Estimates, from a fitted model

Table. ML-estimated elastic modulus E [GPa].
La2NaAgS4, 66
ScTi4N3, 318
Ce4 Rh3, 52
Co4 Sn3 Ti1 (P4/mmm), 162
CrS3, 90
Pr2 V1, 45.5
HfZrCN, 439
B1 Na1 O8 P2 Zn1, 90